ML estimates for real and hypothetical materials:

At the ML-r2SCAN+rVV10 with HSE06 band edges level, P63/mmc GaSe(0001) on P42/mnm TiO2(100), fit 2 shows a conduction band discontinuity ΔE_c (positive if higher in the film) of 1.12 eV. According to ML-r2SCAN+rVV10 with HSE06 band edges, AgGaSe2 (103) [I-42d] covered by BaTiO3 (100) [P4mm] has a conduction band discontinuity ΔE_c (positive if higher in the film) of -0.16 eV. At the ML-r2SCAN+rVV10 with HSE06 band edges level, Ge (110) [Fd-3m] covered by MgF2 (100) [P4_2/mnm] shows a conduction band discontinuity ΔE_c (positive if higher in the film) of 2.17 eV. At the ML-r2SCAN+rVV10 with HSE06 band edges level, YScO3 (100) [Pnma] covered by SrMg2Bi2 (0001) [P-3m1] shows a conduction band discontinuity ΔE_c (positive if higher in the film) of -1.46 eV. According to ML-r2SCAN+rVV10 with HSE06 band edges, P3121 AlPO4(10-10) on F-43m BN(100) has a conduction band discontinuity ΔE_c (positive if higher in the film) of -1.63 eV. According to ML-r2SCAN+rVV10 with HSE06 band edges, Fm-3m BaTe(100) on Fm-3m ZrO2(110), fit 2 has a conduction band discontinuity ΔE_c (positive if higher in the film) of -0.46 eV. According to ML-r2SCAN+rVV10 with HSE06 band edges, WS2 (0001) [P6_3/mmc] covered by Ar (100) [Fm-3m] has a conduction band discontinuity ΔE_c (positive if higher in the film) of 3.39 eV. According to ML-r2SCAN+rVV10 with HSE06 band edges, Pna21 MgGeN2(010) on P31c Si3N4(10-10) has a conduction band discontinuity ΔE_c (positive if higher in the film) of -2.55 eV. At the ML-r2SCAN+rVV10 with HSE06 band edges level, CaTiO3 (100) [Pnma] covered by WSe2 (0001) [P6_3/mmc] shows a conduction band discontinuity ΔE_c (positive if higher in the film) of 0.04 eV. According to ML-r2SCAN+rVV10 with HSE06 band edges, P41212 SiO2(001) on Cmc21 BaMgF4(110), fit 2 has a conduction band discontinuity ΔE_c (positive if higher in the film) of -1.01 eV. According to ML-r2SCAN+rVV10 with HSE06 band edges, Fm-3m Na2O(111) on I-42d ZnGeAs2(100) has a conduction band discontinuity ΔE_c (positive if higher in the film) of 1.01 eV. According to ML-r2SCAN+rVV10 with HSE06 band edges, CaHBr (001) [P4/nmm] covered by In2Si2O7 (110) [C2/m] has a conduction band discontinuity ΔE_c (positive if higher in the film) of -1.21 eV.